Estimates, from a fitted model

# ML-estimated Young's modulus [gigapascals]; ML-estimated thermal conductivity [W/(cm K)]
Cu<sub>3</sub>P<sub>11</sub> = 125 0.061
Zr<sub>0.0144</sub>Ti<sub>0.3456</sub>Ta<sub>0.43</sub>V<sub>0.21</sub>Bi = 90 0.0156
TiCeSb = 83 0.0223
S<sub>7</sub>H<sub>6</sub>CoN<sub>4</sub> = 23.4 0.0225
Y<sub>6</sub>AlSiC<sub>4</sub> = 156 0.059
Co1.25Ni0.75Zn11 = 133 0.379
SbNbCr2O8 = 275 0.051